formula & symmetry & theory & remark & result \\
\hline
RuB$_2$/4H-SiC(0001) interface & - & ML-r2SCAN with HSE06 band edges & this method failed a lab check & Schottky barrier to the conduction band 1.6 eV \\
monoclinic KGaMo$_2$O$_8$ & #12 & ML-r²SCAN & - & ε$_{inf}$ 3.0 \\
orthorhombic Pd$_6$Ga$_2$S$_9$ & #22 & ML-r²SCAN & - & formation energy -0.6 eV/atom \\
tetragonal Ni$_5$In$_2$As & #140 & ML-r²SCAN & - & compression modulus 149 GPa \\
orthorhombic Cs$_2$U$_2$S$_5$ & #64 & ML-r²SCAN & - & ε$_∞$ (r2SCAN) 6.8 \\
amorphous (La$_2$O$_3$)$_{0.614}$(B$_2$O$_3$)$_{0.14}$(TiO$_2$)$_{0.246}$ & - & ML-r2SCAN with HSE06's shift & a learned potential made the glass; this method failed a lab check & estimated band gap energy by the Tauc method 4.7 eV \\
orthorhombic YbMnAu & #62 & ML-r²SCAN & - & compression modulus 71 GPa \\
V$_3$Pd/Si(110) interface & - & ML-r2SCAN with HSE06 band edges & this method failed a lab check & Schottky barrier to the conduction band 0.5 eV \\